Cu2FeS3 (space group Cc) by ML-r2SCAN -> shear modulus of elasticity 24.1 GPa
ScLa4Zn5 (space group P4/mmm) by ML-r2SCAN -> shear modulus of elasticity 27.1 GPa